| Crystal | Symmetry | Case | Functional | Remark | Result |
|---|---|---|---|---|---|
| sodium tetrathiosilicate (Na$_{4}$SiS$_{4}$) | P-42$_{1}$c, No. 114 | Na-on-S antisite, under the most favorable growth conditions for the defect | ML-r2SCAN with HSE06 band edges | further charges may be stable | formation energy (E$_{F}$ = E$_{g}$/2) 1.76 eV |
| Cu$_{7}$ScGa$_{6}$O$_{14}$ | R-3, No. 148 | S-for-O substitution | an ML model of the study of a defect (r2SCAN, against HSE06's band edges, with one trapped carrier's self-interaction removed) | further charges may be stable | ΔE$_{f}$ of the defect at midgap under optimal growth conditions for its formation 2.80 eV |
| ordered Ca$_{7}$Hg$_{0.5}$Cd$_{0.5}$O$_{8}$ | P4/mmm, No. 123 | Y-for-Ca substitution | an ML model of the study of a defect (r2SCAN, against HSE06's band edges, with one trapped carrier's self-interaction removed) | further charges may be stable | ΔE$_{f}$ of the defect at midgap under optimal growth conditions for its formation 0.23 eV |
| bismuth orthoniobate (BiNbO$_{4}$) | C2/c, No. 15 | F-for-O substitution, under the most favorable growth conditions for the defect | ML-r2SCAN with HSE06 band edges | further charges may be stable | formation energy (E$_{F}$ = E$_{g}$/2) -0.41 eV |
| TlIn$_{3}$S$_{5}$ | P2$_{1}$/m, No. 11 | Tl self-interstitial, under the most favorable growth conditions for the defect | ML-r2SCAN with HSE06 band edges | further charges may be stable | formation energy (E$_{F}$ = E$_{g}$/2) 0.65 eV |
| ordered Mg$_{0.75}$Cd$_{0.25}$O | I4/mmm, No. 139 | interstitial H | an ML model of the study of a defect (r2SCAN, against HSE06's band edges, with one trapped carrier's self-interaction removed) | further charges may be stable | ΔE$_{f}$ of the defect at midgap under optimal growth conditions for its formation 1.38 eV |
| AgGaSiS$_{4}$ | I-4, No. 82 | N-for-S substitution, under the most favorable growth conditions for the defect | ML-r2SCAN with HSE06 band edges | further charges may be stable | formation energy (E$_{F}$ = E$_{g}$/2) 2.09 eV |
| Ga$_{4}$SnSe$_{7}$ | Pc, No. 7 | Se-on-Sn antisite, under the most favorable growth conditions for the defect | ML-r2SCAN+rVV10 with HSE06 band edges | further charges may be stable | formation energy (E$_{F}$ = E$_{g}$/2) 1.48 eV |
| Ba2ZnN2 | I4/mmm | Al on Zn's site, in the growth that favours it most | ML-r2SCAN with HSE06 band edges | further charges may be stable | formation energy (E$_{F}$ = E$_{g}$/2) 1.27 eV |
| ordered SrSn$_{0.5}$Si$_{0.5}$P$_{2}$ | I-4, No. 82 | Ho-for-Sn substitution, under the most favorable growth conditions for the defect | ML-r2SCAN with HSE06 band edges | further charges may be stable | formation energy (E$_{F}$ = E$_{g}$/2) 1.50 eV |
| ordered Ba$_{0.25}$Sr$_{0.75}$TiO$_{3}$ | I4mm, No. 107 | interstitial H | an ML model of the study of a defect (r2SCAN, against HSE06's band edges) | further charges may be stable | ΔE$_{f}$ of the defect at midgap under optimal growth conditions for its formation 0.38 eV |
| MgBe$_{2}$S$_{3}$ | Cc, No. 9 | P-for-S substitution | an ML model of the study of a defect (r2SCAN, against HSE06's band edges, with one trapped carrier's self-interaction removed) | further charges may be stable | ΔE$_{f}$ of the defect at midgap under optimal growth conditions for its formation 1.15 eV |
| BiAgS2 | P21/c | Hf on S's site, in the growth that favours it most | ML-r2SCAN with HSE06 band edges | further charges may be stable | formation energy (E$_{F}$ = E$_{g}$/2) 3.51 eV |
| MgCd$_{2}$Te$_{3}$ | Cc, No. 9 | I-for-Te substitution, under the most favorable growth conditions for the defect | ML-r2SCAN+rVV10 with HSE06 band edges | further charges may be stable | formation energy (E$_{F}$ = E$_{g}$/2) 0.27 eV |
| YSc2N3 | P-3m1 | O on N's site, in the growth that favours it most | ML-r2SCAN with HSE06 band edges | further charges may be stable | formation energy (E$_{F}$ = E$_{g}$/2) -1.11 eV |
| ordered Mg$_{0.25}$Zn$_{0.75}$Te | I-42m, No. 121 | Zn self-interstitial, under the most favorable growth conditions for the defect | ML-r2SCAN with HSE06 band edges | further charges may be stable | formation energy (E$_{F}$ = E$_{g}$/2) 2.11 eV |
| aluminium nitride (AlN) | P6$_{3}$mc, No. 186 | interstitial Se | an ML model of the study of a defect (r2SCAN, against HSE06's band edges) | further charges may be stable | ΔE$_{f}$ of the defect at midgap under optimal growth conditions for its formation 8.55 eV |
| KFe(SeO$_{4}$)$_{2}$ | C2/m, No. 12 | Fe-on-Se antisite, under the most favorable growth conditions for the defect | ML-r2SCAN with HSE06 band edges | further charges may be stable | formation energy (E$_{F}$ = E$_{g}$/2) 2.53 eV |
| Cd$_{2}$ZnTe$_{3}$ | Cc, No. 9 | vanadium-for-Cd substitution | an ML model of the study of a defect (r2SCAN+rVV10, against HSE06's band edges) | further charges may be stable | ΔE$_{f}$ of the defect at midgap under optimal growth conditions for its formation 1.16 eV |
| InAl$_{2}$As$_{3}$ | Cc, No. 9 | Mg-for-In substitution, under the most favorable growth conditions for the defect | ML-r2SCAN+rVV10 with HSE06 band edges | further charges may be stable | formation energy (E$_{F}$ = E$_{g}$/2) 0.16 eV |
| CaMg$_{2}$Bi$_{2}$ | P-3m1, No. 164 | Cu-for-Mg substitution, under the most favorable growth conditions for the defect | ML-r2SCAN+rVV10 with HSE06 band edges | further charges may be stable | formation energy (E$_{F}$ = E$_{g}$/2) 0.48 eV |
| copper gallium selenide (CuGaSe$_{2}$) | I-42d, No. 122 | Cu-on-Se antisite, under the most favorable growth conditions for the defect | ML-r2SCAN with HSE06 band edges | further charges may be stable | formation energy (E$_{F}$ = E$_{g}$/2) 1.89 eV |
| BaHfN2 | P4/nmm | La on Hf's site, in the growth that favours it most | ML-r2SCAN with HSE06 band edges | further charges may be stable | formation energy (E$_{F}$ = E$_{g}$/2) 1.49 eV |
| Ca2AlGeP | P21/m | Ge vacancy, in the growth that favours it most | ML-r2SCAN+rVV10 with HSE06 band edges | further charges may be stable | formation energy (E$_{F}$ = E$_{g}$/2) 1.99 eV |
| Zr3Sn2Se8 | C2/m | Ta on Zr's site, in the growth that favours it most | ML-r2SCAN+rVV10 with HSE06 band edges | further charges may be stable | formation energy (E$_{F}$ = E$_{g}$/2) 0.33 eV |
| Ti3SiO8 | P-421m | F on O's site, in the growth that favours it most | ML-r2SCAN with HSE06 band edges | further charges may be stable | formation energy (E$_{F}$ = E$_{g}$/2) -1.39 eV |
| NaLiSc2Te4 | R-3m | As on Te's site, in the growth that favours it most | ML-r2SCAN+rVV10 with HSE06 band edges | further charges may be stable | formation energy (E$_{F}$ = E$_{g}$/2) 0.51 eV |
| Rb$_{2}$BeSiO$_{4}$ | F-43m, No. 216 | Rb-on-Be antisite, under the most favorable growth conditions for the defect | ML-r2SCAN with HSE06 band edges | further charges may be stable | formation energy (E$_{F}$ = E$_{g}$/2) 2.81 eV |
| Sr2Al2O5 | Ima2 | Pr on Al's site | an ML model of the study of a defect (r2SCAN, against HSE06's band edges) | further charges may be stable | ΔE$_{f}$ of the defect at midgap under optimal growth conditions for its formation 1.55 eV |
| KDyS2 | R-3m | Co on Dy's site, in the growth that favours it most | ML-r2SCAN+rVV10 with HSE06 band edges | further charges may be stable | formation energy (E$_{F}$ = E$_{g}$/2) 1.40 eV |
| BeCd$_{2}$Sn$_{3}$As$_{6}$ | P2$_{1}$/m, No. 11 | Al-for-Sn substitution | an ML model of the study of a defect (r2SCAN, against HSE06's band edges) | further charges may be stable | ΔE$_{f}$ of the defect at midgap under optimal growth conditions for its formation 0.18 eV |
| CdBe$_{2}$Te$_{3}$ | Cc, No. 9 | In-for-Cd substitution, under the most favorable growth conditions for the defect | ML-r2SCAN+rVV10 with HSE06 band edges | further charges may be stable | formation energy (E$_{F}$ = E$_{g}$/2) 0.66 eV |